The ML-estimated high-frequency dielectric constant of Cd$_{0.75}$Ge$_{0.25}$Cr$_{2}$S$_{4}$ is usually quoted as 8.0.